| Compound | Space group | Case | Functional | Remark | Result |
|---|---|---|---|---|---|
| Nd6InSi2 | Immm | - | ML-DFT-r2SCAN | - | enthalpy of formation -0.56 eV/atom |
| Ba3GeS5 | R32 | - | ML-r2SCAN+rVV10 | - | estimated Eg 2.53 eV |
| Co2Si on Si(001), with segregated Mo | - | - | ML-r2SCAN with HSE06 band edges | this method failed a lab check | Schottky barrier to the conduction band 0.59 eV |
| CsSbF4 (201) | Pbam | from the bulk band edges | ML-DFT-HSE06 | - | ionization potential (IP) 7.27 eV |
| Sm3GdCo14B6 | R3m | - | ML-DFT-r2SCAN | 4f levels left out | estimated Eg 0.00 eV |
| NiAl/Si(110), with segregated Ba | - | - | ML-r2SCAN with HSE06 band edges | this method failed a lab check | Schottky barrier to the conduction band 0.41 eV |
| non-crystalline Ga0.73Li0.19Lu0.08O1.31 | - | - | ML-r2SCAN+rVV10 | a learned potential made the glass | ρ 5.24 g/cm^3 |
| TiN(110) contact to monolayer GaSe | - | - | ML-r2SCAN+rVV10 with HSE06 band edges | this method failed a lab check | Schottky barrier to the conduction band 0.90 eV |